We used a machine-learned model to estimate what the named method would give for every value below; these are not calculations or measurements. Some random noise has been added.

[ML-r2SCAN] The segregation energy (negative when the best interface site is more stable than a site inside the semiconductor) for a single C interstitial at the plane of contact between NiSi and Ge (001) (remark: an idealized interface) is -2.2 eV.
The entry for the Zr interstitial at an interface site in the PdSn/Si (111) stack (remark: an idealized interface) records the ML-r2SCAN segregation energy (dopant energy at the best interface site minus that inside the semiconductor) as -3.5 eV.
According to ML-r2SCAN, the bulk-to-interface transfer energy (dopant energy at the best interface site minus that in the semiconductor) for the Zn (hcp)/Si (111) interface with an interstitial Zr atom (remark: an idealized interface) equals -2.35 eV.
ML-r2SCAN puts the minimum segregation energy (interface minus semiconductor interior, at the most favourable site) for the Mo/Ge (001) interface with Ga on a host lattice site (remark: an idealized interface) at -0.5 eV.
